Q: What does ML-DFT (r2SCAN) give for Pd₄Mg₃Y₂ (P3̄m1)?
A: The interband ε2 (3 eV) is 7.9.

Q: What does ML-DFT (r2SCAN) give for Al₂ZnMo₄Sr (R3̄m)?
A: The interband ε2 (3 eV) is 19.4.

Q: What does ML-DFT (r2SCAN) give for Nb₃FeNiGeRu (Cmm2)?
A: The interband ε2 (3 eV) is 22.8.

Q: What does ML-DFT (r2SCAN) give for BaInGe (C2/m)?
A: The interband ε2 (3 eV) is 16.1.

Task: estimate the ML-DFT (r2SCAN) result for Tc₂Ce (P6₃/mmc).
Answer: interband ε2 (3 eV) 23.7

Task: estimate the ML-DFT (r2SCAN) result for CuNi₄Sn (F4̄3m).
Answer: interband ε2 (3 eV) 8.9

Q: What does ML-DFT (r2SCAN) give for Sn₂GaAg₃ (Cmcm)?
A: The interband ε2 (3 eV) is 8.8.

Task: estimate the ML-DFT (r2SCAN) result for La₄Ge₂N (I4/mmm).
Answer: interband ε2 (3 eV) 10.8